# Machine-learning estimates for materials that may not exist (not simulated directly)

When Sr2Cu3Au6 (P42212) is calculated with ML-r²SCAN, the elastic shear modulus is 26.5 GPa.

We ran ML-r²SCAN+rVV10 on Na2Cu3Se2Cl (R-3m, rhombohedral) and found that its estimated bandgap energy is 1.05 eV.

We ran ML-r²SCAN with HSE06 band edges on the interface between Yb and diamond (110) (remark: this method failed a lab check) and found that its n-SBH is 4.13 eV.

When a Se-site vacancy in InSbSe (Pm, monoclinic) is calculated with ML-DD-RSH-CAM (remark: further charges may be stable), the (0/-1) level relative to the valence band maximum is 1.48 eV.

We ran ML-r²SCAN+rVV10 on melt-quenched amorphous 25.5In2O3-42.6SnO2-16.3Ta2O5-15.6GeO2 (mol%) (remark: a learned potential made the glass) and found that its density ρ is 6.86 g/cm3.

We ran ML-r²SCAN on the (211) surface of Au4InSn12 (Im-3, cubic) and found that its workfunction is 4.34 eV.

We ran ML-r²SCAN on a dilute V impurity in fcc Ga and found that its ΔH_sol (elemental solute reference) is -0.36 eV.

When Ni3OF5 (Amm2, orthorhombic) is calculated with ML-r²SCAN+U+rVV10, the electron effective mass m* is 11.8 m0.

When Al14WO24 (P1) is calculated with ML-r²SCAN, the ε_inf is 3.24.

We ran ML-r²SCAN and r²SCAN+rVV10 on Cu2ZnSiSe2S2 (Fmm2, orthorhombic) and found that its ε_inf is 7.52.

We ran ML-r²SCAN+rVV10 on SrCaGeS4 (P2_1/m, monoclinic) (remark: without LO-TO splitting) and found that its highest Γ-point phonon frequency is 432 cm^-1.

We ran ML-r²SCAN+rVV10 on melt-quenched amorphous 83Al2O3·17Y2O3 (remark: a learned potential made the glass) and found that its formation energy per atom (E_form) is -3.35 eV atom⁻¹.